Machine-learning estimates, not calculations

We ran ML-predicted HSE06 on a nearest-neighbor Te_O–Ca_Mg pair in cubic magnesium oxide (Fm-3m, cubic) (remark: shallow levels aren't counted) and found that its (+/0) defect level above the top of the valence band is 1.7 eV.
When a nearest-neighbor Ta_W–Si_W pair in 2H-tungsten diselenide (P63/mmc, hexagonal) is calculated with ML-HSE06 (remark: shallow levels aren't counted), the (2-/3-) defect level above the top of the valence band is 1.24 eV.
We ran ML-estimated HSE06 on interstitial H next to interstitial Ni in rutile TiO2 (P42/mnm) (remark: shallow levels aren't counted) and found that its (+/0) defect level above the top of the valence band is 3.25 eV.
We ran ML-HSE06 on C on O's site next to Y on Si's site in alpha-quartz SiO2 (P3221) (remark: shallow levels aren't counted) and found that its (3+/+) defect level above the top of the valence band is 1.64 eV.
We ran estimated HSE06 on B on C's site next to a vacancy of C in C (Fd-3m) (remark: shallow levels aren't counted) and found that its (0/-) defect level above the top of the valence band is 1.56 eV.
We ran ML-estimated HSE06 on a nearest-neighbor S_C–Ag_Si pair in 4H-silicon carbide (remark: shallow levels aren't counted) and found that its (2+/+) defect level above the top of the valence band is 0.03 eV.
When a nearest-neighbor N_O–N_O pair in m-hafnium oxide is calculated with estimated HSE06 (remark: shallow levels aren't counted), the (6+/4+) defect level above the top of the valence band is 0.49 eV.
We ran ML-predicted HSE06 on a nearest-neighbor W_B–Al_B pair in cubic boron arsenide (remark: shallow levels aren't counted) and found that its (3+/2+) defect level above the top of the valence band is 0.25 eV.
When a nearest-neighbor Co_i–Ti_Hf pair in monoclinic ordered Hf0.5Zr0.5O2 (Pc, monoclinic) (alloy with ordered site occupancy) is calculated with surrogate HSE06 (remark: shallow levels aren't counted), the (3+/2+) defect level above the top of the valence band is 1.65 eV.
When S on Si's site next to Sr on Si's site in diamond cubic Si (Fd-3m) is calculated with surrogate HSE06 (remark: shallow levels aren't counted), the (+/0) defect level above the top of the valence band is 0.41 eV.
We ran surrogate HSE06 on a nearest-neighbor H_i–Be_Al pair in α-alumina (R-3c, rhombohedral) (remark: shallow levels aren't counted) and found that its (2+/+) defect level above the top of the valence band is 0.52 eV.
When Si on Sn's site next to interstitial Cr in rutile SnO2 (P42/mnm) is calculated with ML-predicted HSE06 (remark: shallow levels aren't counted), the (+/0) defect level above the top of the valence band is 2.77 eV.
We ran surrogate HSE06 on a nearest-neighbor Si_Cu–N_O pair in cuprite (cuprous oxide) (remark: shallow levels aren't counted) and found that its (+/0) defect level above the top of the valence band is 0.1 eV.
We ran ML-estimated HSE06 on a nearest-neighbor W_Hf–B_Si pair in hafnon (hafnium silicate) (remark: shallow levels aren't counted) and found that its (4-/5-) defect level above the top of the valence band is 7.22 eV.
When a nearest-neighbor Co_i–In_Ge pair in quartz-type germanium dioxide is calculated with surrogate HSE06 (remark: shallow levels aren't counted), the (+/0) defect level above the top of the valence band is 3.11 eV.
When a nearest-neighbor Mn_i–Be_Ga pair in monoclinic gallium oxide is calculated with ML-estimated HSE06 (remark: shallow levels aren't counted), the (2+/+) defect level above the top of the valence band is 2.06 eV.
When a nearest-neighbor Sb_Zr–Li_Zr pair in monoclinic zirconia is calculated with estimated HSE06 (remark: shallow levels aren't counted), the (0/2-) defect level above the top of the valence band is 1.56 eV.
We ran ML-HSE06 on a nearest-neighbor V_La–Te_O pair in A-lanthanum oxide (remark: shallow levels aren't counted) and found that its (5+/3+) defect level above the top of the valence band is 0.98 eV.
We ran surrogate HSE06 on a nearest-neighbor Cl_i–Si_La pair in rhombohedral lanthanum aluminate (remark: shallow levels aren't counted) and found that its (0/2-) defect level above the top of the valence band is 4.79 eV.
We ran ML-HSE06 on a nearest-neighbor V_As–Zr_Al pair in cubic aluminum arsenide (remark: shallow levels aren't counted) and found that its (2+/+) defect level above the top of the valence band is 0.8 eV.
When a nearest-neighbor Mg_Si–Fe_Si pair in beta-silicon nitride (P63/m, hexagonal) is calculated with surrogate HSE06 (remark: shallow levels aren't counted), the (0/-) defect level above the top of the valence band is 0.81 eV.
We ran estimated HSE06 on a nearest-neighbor N_i–F_i pair in wurtzite gallium nitride (P63mc, hexagonal) (remark: shallow levels aren't counted) and found that its (2+/+) defect level above the top of the valence band is 0.94 eV.
We ran ML-estimated HSE06 on Fe on Mo's site next to a vacancy of Mo in 2H-MoS2 (P63/mmc) (remark: shallow levels aren't counted) and found that its (2-/3-) defect level above the top of the valence band is 1.42 eV.
We ran estimated HSE06 on a nearest-neighbor Li_Ga–Fe_Ga pair in zinc-blende gallium phosphide (remark: shallow levels aren't counted) and found that its (0/-) defect level above the top of the valence band is 0.26 eV.
We ran ML-predicted HSE06 on a nearest-neighbor Zn_In–Se_O pair in bixbyite indium oxide (remark: shallow levels aren't counted) and found that its (+/-) defect level above the top of the valence band is 1.89 eV.
We ran ML-predicted HSE06 on a nearest-neighbor Hf_Sc–Al_Sc pair in cubic scandium oxide (remark: shallow levels aren't counted) and found that its (2+/+) defect level above the top of the valence band is 0.24 eV.
We ran ML-estimated HSE06 on Ta on B's site next to a vacancy of B in h-BN (P63/mmc) (remark: shallow levels aren't counted) and found that its (0/-) defect level above the top of the valence band is 3.11 eV.
We ran surrogate HSE06 on a nearest-neighbor Ta_W–La_W pair in 2H-tungsten disulfide (P63/mmc, hexagonal) (remark: shallow levels aren't counted) and found that its (2-/3-) defect level above the top of the valence band is 1.43 eV.
When a nearest-neighbor V_Si–S_Ge pair in zinc-blende Si0.5Ge0.5 (alloy with ordered site occupancy) is calculated with ML-HSE06 (remark: shallow levels aren't counted), the (-/2-) defect level above the top of the valence band is 0.92 eV.
We ran ML-HSE06 on a nearest-neighbor Nb_Ce–Nb_Ce pair in fluorite ceria (remark: shallow levels aren't counted) and found that its (3+/2+) defect level above the top of the valence band is 0.42 eV.
When a nearest-neighbor O_F–As_Ca pair in cubic calcium fluoride (Fm-3m, cubic) is calculated with ML-predicted HSE06 (remark: shallow levels aren't counted), the (+/0) defect level above the top of the valence band is 3.3 eV.
We ran ML-HSE06 on a nearest-neighbor Ge_Zn–F_Te pair in zinc-blende ZnTe (remark: shallow levels aren't counted) and found that its (+/-) defect level above the top of the valence band is 1.57 eV.